Output of a DFT surrogate for materials that may not exist

| Formula | Symmetry | Case | Method | Remark | Result |
|---|---|---|---|---|---|
| a-Zn-Al-Ba-B-O-N (cation ratio Zn:Al:Ba:B = 85:6:4:5, N/(N+O) = 0.22) | - | - | ML-r2SCAN | a learned potential made the glass | ε(0) 12.6 |
| Ti$_{2}$BBi$_{2}$ | R$\bar{3}$m | - | ML-r2SCAN | - | estimated band gap E$_{g}$ 0.00 eV |
| a-Ge-B-Si-O-N (cation ratio Ge:B:Si = 39:36:25, N/(N+O) = 0.06) | - | - | ML-r2SCAN | a learned potential made the glass | ε(0) 4.73 |
| AgAl$_{5}$Se$_{8}$ | F$\bar{4}$3m | (311) surface plane | ML-r2SCAN | - | surface energy 0.36 J/m^2 |
| Ba$_{3}$Ca$_{2}$Ge$_{2}$N$_{6}$ | C2/c | (001) surface plane, from the bulk band edges | ML-r2SCAN | - | valence band maximum below the vacuum level 2.02 eV |
| ScMn2 | P63/mmc | (11-24) surface | ML-r2SCAN | - | work function 3.53 eV |
| film of cubic GaP(110) on W(100) (Im$\bar{3}$m), fit 4 | - | - | ML-r2SCAN+rVV10 | this method failed a lab check | work per unit area to separate the interface into two free surfaces 3.53 J/m^2 |
| TaCo7Au16 | C2/m | - | ML-r2SCAN | - | modulus of elasticity in shear 36.2 GPa |
| a-Hf-Al-O-N (cation ratio Hf:Al = 65:35, N/(N+O) = 0.26) | - | - | ML-r2SCAN with HSE06's shift | a learned potential made the glass; this method failed a lab check | estimated Tauc gap 3.98 eV |
| Ca$_{5}$MnP$_{4}$ | Cm | - | ML-r2SCAN | - | estimated band gap E$_{g}$ 1.23 eV |
| film of cubic VTc(111) on cubic Co$_{2}$MnSn(111) | - | - | ML-r2SCAN+rVV10 | this method failed a lab check | work per unit area to separate the interface into two free surfaces 5.88 J/m^2 |
| La2NiS | Cmcm | - | ML-r2SCAN+rVV10 | - | enthalpy of formation -1.30 eV per atom |